ML estimates for possibly hypothetical materials (not calculations)

According to ML-r2SCAN with HSE06 band edges, GaSb(110) covered by TiZn2 (remark: this method failed a lab check) has an electron Schottky barrier of 0.3 eV.
At the ML-r2SCAN with HSE06 band edges level, AlN(10-10) covered by CuAl (remark: this method failed a lab check) shows an electron Schottky barrier of 2.6 eV.
At the ML-r2SCAN with HSE06 band edges level, Ge(110) covered by Mo2B (remark: this method failed a lab check) shows an electron Schottky barrier of 0.5 eV.
At the ML-r2SCAN with HSE06 band edges level, YB12 on AlGaN2(10-10) (remark: this method failed a lab check) shows an electron Schottky barrier of 1.6 eV.
According to ML-r2SCAN with HSE06 band edges, CdS(0001) covered by ZrRu (remark: this method failed a lab check) has an electron Schottky barrier of -0.2 eV.
At the ML-r2SCAN with HSE06 band edges level, AlGaAs2(001) covered by ZrPt3 (remark: this method failed a lab check) shows an electron Schottky barrier of 0.9 eV.
At the ML-r2SCAN with HSE06 band edges level, N-terminated diamond(110) covered by Nb3Pb (remark: this method failed a lab check) shows an electron Schottky barrier of 2.7 eV.
At the ML-r2SCAN with HSE06 band edges level, HfMo2 on GaN(0001) (remark: this method failed a lab check) shows an electron Schottky barrier of 0.8 eV.
At the ML-r2SCAN with HSE06 band edges level, Ga2AsP(001) covered by MoNi4 (remark: this method failed a lab check) shows an electron Schottky barrier of 1.1 eV.
At the ML-r2SCAN with HSE06 band edges level, TiOs on c-BN(110) (remark: this method failed a lab check) shows an electron Schottky barrier of 3.1 eV.
According to ML-r2SCAN with HSE06 band edges, GaN(0001) covered by ZrNi2Si2 (remark: this method failed a lab check) has an electron Schottky barrier of 0.5 eV.
At the ML-r2SCAN with HSE06 band edges level, In2AsP(001) covered by WGe2 (remark: this method failed a lab check) shows an electron Schottky barrier of 0.0 eV.
At the ML-r2SCAN with HSE06 band edges level, V4As3 on AlP(001) (remark: this method failed a lab check) shows an electron Schottky barrier of 0.7 eV.
At the ML-r2SCAN with HSE06 band edges level, GaN(10-10) covered by Hf5Ge3 (remark: this method failed a lab check) shows an electron Schottky barrier of 0.7 eV.
At the ML-r2SCAN with HSE06 band edges level, Ru2Si on Ge(001) (remark: this method failed a lab check) shows an electron Schottky barrier of 0.6 eV.
At the ML-r2SCAN with HSE06 band edges level, Si(110) covered by CrSi, with O segregation (remark: this method failed a lab check) shows an electron Schottky barrier of 0.5 eV.